Estimates for ideal, clean interfaces

hexagonal MgB2(10-11) deposited on cubic NdPt2(110)
functional: estimated r2SCAN+rVV10
work of separation: 2.9 J/m²

Pb(111)/rock salt-structured HfN(001) stack
functional: estimated r2SCAN+rVV10
remark: this method has passed no lab check, and failed one on pairs that react
work of separation: 1.47 J/m²

orthorhombic TaNi3(010) deposited on rhombohedral CsICl2(12-32)
functional: estimated r2SCAN+rVV10
remark: this method failed a lab check: work of separation
work of separation: 1.97 J/m²

Pnma PtGe(001) on Fm-3m Al(100)
functional: estimated r2SCAN+rVV10
work of separation: 2.15 J/m²

hexagonal AlB2(10-11) deposited on tetragonal Ti2N(110)
functional: estimated r2SCAN+rVV10
work of separation: 3.69 J/m²

cubic Ni3Si(111) deposited on cubic SrPd2(111)
functional: estimated r2SCAN+rVV10
work of separation: 2.35 J/m²

hexagonal Be(0001) deposited on tetragonal CrO2(100)
functional: estimated r2SCAN+rVV10
work of separation: 2.59 J/m²

orthorhombic Nb5B6(010) deposited on cubic LiH(100)
functional: estimated r2SCAN+rVV10
remark: this method failed a lab check: work of separation
work of separation: 1.52 J/m²

Pm-3m SrTl(100) on Cmcm LaRh(010)
functional: estimated r2SCAN+rVV10
work of separation: 1.89 J/m²

Pm-3n Nb3Au(110) on P63/mmc Mg(0001)
functional: estimated r2SCAN+rVV10
work of separation: 2.63 J/m²

rhombohedral SnSb2Te4(0001) deposited on orthorhombic AlTaO4(001)
functional: estimated r2SCAN+rVV10
work of separation: 0.27 J/m²

hexagonal BN(0001) deposited on trigonal CaZn2As2(0001)
functional: estimated r2SCAN+rVV10
work of separation: 0.41 J/m²

cubic Pt(111) deposited on tetragonal LaCuOSe(101)
functional: estimated r2SCAN+rVV10
remark: this method failed a lab check: work of separation
work of separation: 1.66 J/m²

rhombohedral YOF(0001) deposited on tetragonal Na4OI2(001)
functional: estimated r2SCAN+rVV10
work of separation: 0.18 J/m²

cubic YPt2(111) deposited on cubic Cs2GeF6(111)
functional: estimated r2SCAN+rVV10
remark: this method failed a lab check: work of separation
work of separation: 0.54 J/m²

hexagonal BaAg5(10-10) deposited on tetragonal K2UO4(001)
functional: estimated r2SCAN+rVV10
remark: this method failed a lab check: work of separation
work of separation: 0.51 J/m²